Q: What does ML-r2SCAN+rVV10 give for rhombohedral Ba4AcLaAl4P8 (R3m)?
A: The resistivity times mean free path along worst axis is 156 ×10⁻¹⁶ Ω m².

Task: estimate the ML-DFT (r2SCAN) result for rhombohedral Y3Rh4Hg (R-3m).
Answer: resistivity times mean free path along worst axis 18.0 ×10⁻¹⁶ Ω m²

Task: estimate the ML-DFT (r2SCAN) result for tetragonal CuPt4Ag2 (P4_2/mnm).
Answer: resistivity times mean free path along worst axis 16.0 ×10⁻¹⁶ Ω m²

Q: What does ML-DFT (r2SCAN) give for monoclinic Ir2Ga (P2_1/m)?
A: The resistivity times mean free path along worst axis is 22.3 ×10⁻¹⁶ Ω m².

Task: estimate the ML-DFT (r2SCAN) result for tetragonal MnPd2Bi (P4/mmm).
Answer: resistivity times mean free path along worst axis 18.9 ×10⁻¹⁶ Ω m²

Task: estimate the ML-DFT (r2SCAN) result for Cr8B (Pmmn).
Answer: resistivity times mean free path along worst axis 90 ×10⁻¹⁶ Ω m²

Q: What does ML-r2SCAN+rVV10 give for tetragonal TaNiTe5W (I4/mmm)?
A: The resistivity times mean free path along worst axis is 132 ×10⁻¹⁶ Ω m².

Task: estimate the ML-DFT (r2SCAN) result for Y3AlN (Pmmm).
Answer: resistivity times mean free path along worst axis 33.6 ×10⁻¹⁶ Ω m²